A fitted model's guesses for real and hypothetical materials.

Task: estimate the ML-DFT (r2SCAN) result for melt-quenched amorphous 51La2O3·39In2O3·10Y2O3 (remark: a learned potential made the glass).
Answer: static dielectric constant 21

Task: estimate the ML-DFT (r2SCAN) result for amorphous B78Y17P5 oxide (remark: a learned potential made the glass).
Answer: static dielectric constant 6.1